crystal & space group & functional & predicted electronic band gap [eV] \\
\hline
Ac3 Ge2 O10 Pt1 & P$\bar{3}$1m & an ML model of an optimally tuned hybrid with spin-orbit coupling & 2.53 \\